In place of calculations or measurements, all entries below give a machine-learned model's estimate of what the named method would yield. Some random noise has been added.

Density functional theory with estimated HSE puts the Eb for neutral pair from neutral constituents (energy cost of separating the pair) for a substitutional indium impurity at the germanium site neighboring copper in an interstitial position (In_{Ge}–Cu_{i}) in α-quartz germanium dioxide at about 4.8 eV.
Property: pairing energy (positive = bound) for neutral pair from neutral constituents; system: the complex formed by cobalt in an interstitial position and arsenic replacing oxygen in rutile germanium oxide; estimated HSE value: about 2.65 eV.
Based on estimated HSE, the Eb (neutral defects, isolated defects minus complex) for H on Se's site next to O on Se's site in zinc-blende ZnSe (F-43m) is estimated at about 0.7 eV.
Estimated HSE binding energy (positive if they attract) (between neutral defects) for Sb on O's site next to interstitial Nb in α-quartz SiO2 (P3221): 4.0 eV.
The binding energy (positive if they attract) (between neutral defects) obtained with estimated HSE for Bi on N's site next to Bi on N's site in BN (F-43m) is 0.8 eV.
Using estimated HSE, we find that the binding energy for neutral pair from neutral constituents (energy released on pairing) for P on B's site next to Si on B's site in BN (F-43m) is 1.35 eV.
Next is the Al-H pair (Al_i–H_As) in CuAu-type InGaAs2 (ordered alloy phase), where estimated HSE puts the pair binding energy for neutral defects (> 0 is attractive) at 1.9 eV.
For the vanadium interstitial paired with a missing W atom in 2H-WSe2 (P63/mmc), we find the estimated HSE binding energy (positive if they attract) (between neutral defects) to be about 5.6 eV.
The estimated HSE functional places the binding energy of the complex (neutral defects, energy released on pairing) for As on O's site next to Ca on Be's site in wurtzite BeO (P63mc) at 0.3 eV.
In the case of the (Te_O–Cᵢ) defect complex in tetragonal GeO₂, the binding energy (positive if they attract) (between neutral defects) from estimated HSE is -0.05 eV.
With exchange and correlation described by estimated HSE, the pair binding energy for neutral defects (positive = bound) for Se on O's site next to interstitial Fe in cubic Y2O3 (Ia-3) is 0.1 eV.
